Surrogate-model predictions

ML-predicted HSE06 gives the Li_i-Cu_i associate in low quartz (silica) (remark: shallow levels aren't counted) a (0/2-) level relative to the valence band maximum of 7.76 eV. estimated HSE06 gives the P_W-C_W associate in 2H-tungsten diselenide (#194) (remark: shallow levels aren't counted) a (0/1-) level relative to the valence band maximum of 0.35 eV. surrogate HSE06 predicts that F on As's site next to N on As's site in zinc-blende GaAs (F-43m) (remark: shallow levels aren't counted) has a (0/2-) level relative to the valence band maximum of 1.31 eV. surrogate HSE06 gives the V_Hf-Al_Zr associate in HZO (HfZrO4) (#7) (modeled as an ordered alloy) (remark: shallow levels aren't counted) a (0/1-) level relative to the valence band maximum of 1.21 eV. estimated HSE06 predicts that Si replacing N paired with Zn replacing B in h-boron nitride (P6₃/mmc, no. 194) (remark: shallow levels aren't counted) has a (1+/0) level relative to the valence band maximum of 2.54 eV. ML-HSE06 predicts that the Na_i-V_Ce associate in fluorite ceria (remark: shallow levels aren't counted) has a (0/1-) level relative to the valence band maximum of 1.21 eV. surrogate HSE06 predicts that the F_i-Sb_In associate in bixbyite indium oxide (remark: shallow levels aren't counted) has a (2+/1+) level relative to the valence band maximum of 0.16 eV. surrogate HSE06 gives the N_i-Y_Ga associate in monoclinic gallium oxide (remark: shallow levels aren't counted) a (1+/0) level relative to the valence band maximum of 2.3 eV.